Surrogate-model predictions

compound, theory, remark, interfacial work of separation [J m-2]
P6/mmm ZrB2(0001) deposited on Fm-3m Pd(110), surrogate r2SCAN+rVV10, -, 5.44
Hf(0001)/β-silicon nitride-type Si3N4(10−10), surrogate r2SCAN+rVV10, this method failed its lab check, 3.27